Estimated by a model fitted to DFT

1. I4/mmm ZrAl3(001) on Pnma Sb2Se3(101): estimated r2SCAN+rVV10 (remark: this method failed a lab check: work of separation) work per unit area to separate the interface into two free surfaces 1.28 J m⁻²
2. interface between CuAu(101) and Si-terminated RuSi(111): estimated r2SCAN+rVV10 (remark: this method has passed no lab check, and failed one on pairs that react) reversible work per unit area to separate the interface into two free surfaces 2.74 J m⁻²
3. TaNi2(001)/Mo3Ge(100) interface: estimated r2SCAN+rVV10 work per unit area to separate the interface into two free surfaces 4.74 J m⁻²
4. Ta3AlC2(0001)/IrO2(110) interface: estimated r2SCAN+rVV10 work per unit area to separate the interface into two free surfaces 4.86 J m⁻²
5. Pd4S(110)/NiF2(101) interface: estimated r2SCAN+rVV10 (remark: this method failed a lab check: work of separation) work per unit area to separate the interface into two free surfaces 1.04 J m⁻²
6. interface between Mo(110) and HfSi(210): estimated r2SCAN+rVV10 (remark: this method has passed no lab check, and failed one on pairs that react) reversible work per unit area to separate the interface into two free surfaces 4.09 J m⁻²
7. GdGaO3(100)/LaCrO3(001) interface: estimated r2SCAN+rVV10 work per unit area to separate the interface into two free surfaces 3.22 J m⁻²
8. P-421c Pd4S(001) on Fm-3m Cu(110): estimated r2SCAN+rVV10 work per unit area to separate the interface into two free surfaces 3.6 J m⁻²
9. RbCl(100)/cubic C(111) interface: estimated r2SCAN+rVV10 work per unit area to separate the interface into two free surfaces 0.25 J m⁻²
10. CrB4(100)/Rh(111) interface: estimated r2SCAN+rVV10 work per unit area to separate the interface into two free surfaces 5.1 J m⁻²
11. Au(111)/CaPdF6(01-12) interface: estimated r2SCAN+rVV10 (remark: this method failed a lab check: work of separation) work per unit area to separate the interface into two free surfaces 0.64 J m⁻²
12. CuS(0001)/SnS2(0001) interface: estimated r2SCAN+rVV10 (remark: this method failed a lab check: work of separation) work per unit area to separate the interface into two free surfaces 1.14 J m⁻²
13. interface between Ba(110) and BaWO4(101): estimated r2SCAN+rVV10 (remark: this method failed a lab check: a work of adhesion's change between two substrates) reversible work per unit area to separate the interface into two free surfaces 0.67 J m⁻²
14. FeSe2(101)/CdSnAs2(100) interface: estimated r2SCAN+rVV10 work per unit area to separate the interface into two free surfaces 0.81 J m⁻²
15. RuAs2(010)/BeTe(110) interface: estimated r2SCAN+rVV10 work per unit area to separate the interface into two free surfaces 1.26 J m⁻²
16. V3Sn(110)/WSi2(001) interface: estimated r2SCAN+rVV10 work per unit area to separate the interface into two free surfaces 5.4 J m⁻²